Estimates from a network trained on simulations for real and hypothetical materials (not first-principles results)

an ML model of a dielectric-dependent hybrid with spin–orbit coupling predicts that the β-AlGaO3/β-AlxIn1−xGaO3 (x = 0.75) interface (substrate: β-Al0.75In0.25GaO3(010)) (remark: this method failed a lab check) has a hole barrier from the first layer into the second of -0.02 eV.